Machine-learning estimates, not calculations

## β-Co(110)/GaF3(01-12) stack
ML-predicted r2SCAN+rVV10 results
remark: this method failed a lab check: work of separation
work of separation: 0.84 J/m²

## F-43m CdSe(110) on F-43m GaP(110)
ML-predicted r2SCAN+rVV10 results
work of separation: 0.5 J/m²

## GaSe(0001) (P6_3/mmc)/KBr(110) stack
ML-predicted r2SCAN+rVV10 results
work of separation: 0.2 J/m²

## hexagonal Co(10-11)/Sr2Sn(100) stack
ML-predicted r2SCAN+rVV10 results
remark: this method failed a lab check: work of separation
work of separation: 1.62 J/m²

## ZnSe(110)/SnF4(001) stack
ML-predicted r2SCAN+rVV10 results
work of separation: 0.19 J/m²

## Pbcn W2C(010) on Pm-3m LaZn(100)
ML-predicted r2SCAN+rVV10 results
work of separation: 3.7 J/m²

## WSe2(0001)/Li3P(0001) stack
ML-predicted r2SCAN+rVV10 results
work of separation: 0.35 J/m²

## Mo3Te4(10-11)/IrO2(110) stack
ML-predicted r2SCAN+rVV10 results
work of separation: 1.11 J/m²

## LaBi(100)/NbIr(100) stack
ML-predicted r2SCAN+rVV10 results
work of separation: 2.55 J/m²

## CuAu(101) on LiTaO3(11−20) (lithium niobate structure)
ML-predicted r2SCAN+rVV10 results
remark: this method failed a lab check: a work of adhesion's change between two substrates
work of separation: 1.12 J/m²

## Ti2O(0001)/Ta3B2(100) stack
ML-predicted r2SCAN+rVV10 results
work of separation: 4.86 J/m²

## interface between Sb(0001) and Ti-terminated Ti2GaC(0001)
ML-predicted r2SCAN+rVV10 results
remark: this method has passed no lab check, and failed one on pairs that react
work of separation: 2.24 J/m²

## LuIr2(111)/Cu3Al(100) stack
ML-predicted r2SCAN+rVV10 results
work of separation: 3.93 J/m²

## Ta2Si(101)/Ba2ZrS4(001) stack
ML-predicted r2SCAN+rVV10 results
remark: this method failed a lab check: work of separation
work of separation: 1.49 J/m²

## MgTe2(100)/Rb2O(100) stack
ML-predicted r2SCAN+rVV10 results
work of separation: 0.4 J/m²

## NiB(110)/hexagonal YSi2(10-11) stack
ML-predicted r2SCAN+rVV10 results
work of separation: 3.05 J/m²